# Machine-learning estimates for real and hypothetical materials

CoLiRb2F6 (Immm) / ML-r²SCAN+U and HSE06 / static relative permittivity 7.6
Pb(001) on ThO2(111) (fluorite structure) / ML-r²SCAN+rVV10 with HSE06 band edges / Φ_Bn 2.60 eV
Pd5B2 on Ge(001) / ML-r2SCAN / interface energy per unit area 0.30 J/m^2
YLiO2 (P21/c), (100) surface plane / ML-r²SCAN+rVV10 / E_vac − E_VBM 5.33 eV
HfInScS5 (R3m) / ML-r²SCAN+rVV10 / average electron effective mass 0.65 m0
ZrHf2LuC2N2 (Pmma), Hf–C exchange defect, charge: 0 / ML-r2SCAN / antisite pair formation energy (nearby sites) 9.72 eV
YSi/O-terminated diamond(111) interface / ML-r²SCAN with HSE06 band edges (remark: this method failed a lab check) / Φ_Bn 3.29 eV
VHfO3 (Pna21) / ML-r²SCAN+U / ΔE_f -3.16 eV atom⁻¹
interface between amorphous Zr0.8Nb0.2O2.1 and Ge / ML-r²SCAN with hybrid band edges (remark: a learned potential made the glass; this method failed a lab check) / ΔE_c (insulator relative to the semiconductor) 1.71 eV
Pd5Sc (P6/mmm), Pd–Sc exchange defect, charge: 0 / ML-r2SCAN / antisite pair formation energy (nearby sites) 1.40 eV
amorphous GeAlLaON (21.5 at.% Ge, 11.1 at.% Al, 5.8 at.% La, 48 at.% O and 13.6 at.% N) / an ML model of a learned potential / mass per unit volume 4.19 g cm⁻³
ZnCl2O6 (Pc) / ML-r2SCAN / average electron effective mass 2.65 m0
SrTiB2O6 (R-3), (10-14) surface plane / an ML model of the study of adsorption in HSE06 (starting from r²SCAN's structures) / OH adsorption energy (HSE06) 2.04 eV
Tl8H10K2N2Zn (C2/c), (100) surface, from the bulk band edges / ML-r²SCAN+rVV10 / E_vac − E_VBM 4.11 eV
RbGe2SiP3 (Pmc21) / ML-r²SCAN+rVV10 / average electron effective mass 0.44 m0
TbSeO3Br (C2/m) / ML-r2SCAN (remark: 4f levels left out) / predicted band gap E_g 4.19 eV